Rough figures, taken from calculations and perturbed at random

bulk 2H-WSe2, complex of N occupying one Se site and a single Nb atom replacing W at nearest-neighbour separation by approximate HSE06 => association energy for N_Se(0) + Nb_W(-1) → N_Se–Nb_W(-1) -0.28 eV
α-quartz SiO2, C_O-C_Si pair by approximate HSE06 (remark: C_O–C_Si(-2) has rearranged away from the named sites) => pair binding energy at total charge -2 1.09 eV
m-ZrO2, nearest-neighbor pair of fluorine in place of one oxygen atom and substitutional chlorine on the oxygen sublattice by approximate HSE06 => stabilization energy of the pair in Cl_O(0) + F_O(0) → Cl_O–F_O(0) 0.54 eV
wurtzite GaN (P63mc), Al on Ga's site next to Ca on Ga's site by approximate HSE06 => binding energy (Fermi level at the conduction band's bottom) 0.18 eV